Predictions of a model fitted to DFT for known or invented materials

Se2Ir8Si (space group Immm)
functional: ML-DFT-r2SCAN
predicted band gap with spin-orbit coupling: 0.0 eV

YTiSb (space group I4/mmm)
functional: ML-r2SCAN+rVV10
Poisson ratio: 0.26

CaCuGa2Al (space group I-4m2)
functional: ML-DFT-r2SCAN
permittivity at 633 nm (ε2): 17

La₂GaOsRuRh (space group P2/m)
functional: ML-DFT-r2SCAN
interband ε2 (2 eV): 24

K₃Sr₆Mg₃InSb₈ (space group Ibam)
functional: ML-r2SCAN+SOC
conduction spin splitting coefficient α: 0.000 eV Å

FeMgSn (space group P6̄2m)
functional: ML-DFT-r2SCAN
bulk over shear modulus: 2.0

Ra₂ZnMoO₆ (space group Fm3̄m)
functional: ML-DFT-r2SCAN
zero point energy: 54 meV/atom

ZrAu₅Co₄ (space group P4/mmm)
functional: ML-DFT-r2SCAN
Poisson ratio: 0.37

CaPt₂Ge (space group Pmmn)
functional: ML-DFT-r2SCAN
predicted band gap with spin-orbit coupling: 0.0 eV

Hf₂V₄HgO₁₅ (space group P3)
functional: ML-DFT-r2SCAN
distance to the next conduction band of its spin: 0.0 eV

La₃CuSnSe₇ (space group P6₃)
functional: ML-DFT-r2SCAN
vibrational free energy (600 K): -200 meV/atom

CuH4Na(HCrO3)2 (space group Cmc21)
functional: ML-r2SCAN+U+rVV10
hydrostatic bulk modulus: 53 GPa

Be2Ga5Si2BAs10 (space group I-4)
functional: ML-DFT-r2SCAN
r2SCAN gap without the coupling: 1.3 eV

amorphous Mg₀.₅₉Si₀.₄₁OxNy (N/(N+O) = 0.18)
functional: ML-r2SCAN+rVV10
remark: a learned potential made the glass
mean coordination of the cations: 4.5

Ni₄RhIr₃ (space group P4/mmm)
functional: ML-DFT-r2SCAN
reflectance (550 nm): 75 %

NiPt₃(SeO₄)₆ (space group R3)
functional: ML-DFT-r2SCAN
highest phonon frequency: 956 cm-1

GdAu₁₂V₆ (space group R3̄m)
functional: ML-DFT-r2SCAN
colour CIELAB (L*): 79

K₂CaCdP₂ (space group Ibam)
functional: ML-DFT-r2SCAN
r2SCAN gap without the coupling: 1.7 eV

In2Cu3I2Br4 (space group Cm)
functional: ML-r2SCAN shifted to the HSE06 gap
onset of direct absorption at 1 per μm: 1.8 eV

Ni2ZnAl6 (space group C2/m)
functional: ML-DFT-r2SCAN
lowest plasma frequency: 4.8 eV

Cs₄Be₃O₅ (space group C2/c)
functional: ML-DFT-r2SCAN
widest phonon gap: 108 cm-1

CeZnAsO (space group P4/nmm)
functional: ML-DFT-r2SCAN
spin polarisation of current: 61 %

ZnSe (100) with an InGaSb₂ (001) [zincblende (100)] overlayer
functional: ML-r2SCAN+rVV10
interface dipole: -0.6 eV

La₈PdCu₂ (space group C2/m)
functional: ML-DFT-r2SCAN
sunlight absorbed by an opaque piece: 33 %